1. Sn$_5$H$_6$Cl$_2$OS (space group P2$_1$/c): ML-r²SCAN+rVV10 energy separation to the next conduction band 0.04 eV